Estimates for ideal, clean interfaces

Hf (10-11) deposited on LiI (100) was studied in ML-estimated r2SCAN+rVV10 (remark: this method failed a lab check: work of separation), where its work of separation equals 0.76 J/m². Hf5Al3N (10-10) deposited on Hf3Te2 (001) was studied in ML-estimated r2SCAN+rVV10, where its work of separation equals 0.86 J/m². Within ML-estimated r2SCAN+rVV10, TiO2-terminated BaTiO3 (001) with a TiAl (101) overlayer (remark: this method failed a lab check: a work of adhesion's change between two substrates) is found to have a work of separation of 2.32 J/m². BiAlO3 (11-20) deposited on La3TaO7 (001) was studied in ML-estimated r2SCAN+rVV10, where its work of separation equals 1.81 J/m². Pt2B (10-10) deposited on Mg4Nb2O9 (0001) was studied in ML-estimated r2SCAN+rVV10 (remark: this method failed a lab check: work of separation), where its work of separation equals 0.89 J/m². Within ML-estimated r2SCAN+rVV10, TbZn (100) deposited on ferroelectric orthorhombic HfO2 (100) (remark: this method failed a lab check: work of separation) is found to have a work of separation of 2.69 J/m². Within ML-estimated r2SCAN+rVV10, P4/mmm CuAu(101) on Fm-3m MgO(100) (remark: this method failed a lab check: work of separation) is found to have a work of separation of 0.82 J/m². Fm-3m Li2Se(111) on P42/nmc ZrO2(100) was studied in ML-estimated r2SCAN+rVV10, where its work of separation equals 1.25 J/m².